Crystal, Symmetry, Method, Remark, Result
monoclinic LiSr3BiTe6, "C2/c, No. 15", ML-DFT-r2SCAN, -, mean electron mass 0.35 electron masses
hexagonal Sc3O, "P6_322, No. 182", ML-DFT-r2SCAN, -, shear modulus 52 GPa
AgZnInF6, P-31c, ML-DFT-HSE06, -, electronic permittivity 2.24
a-Hf0.8Ga0.2O1.9/InP interface, -, ML-r2SCAN with hybrid band edges, a learned potential made the glass; this method failed a lab check, electron barrier 2.44 eV